Machine-learning estimates, not calculations

- SiC [P63mc], Cr migration by the interstitial mechanism, 4H, charge +3: estimated r2SCAN migration barrier 2.84 eV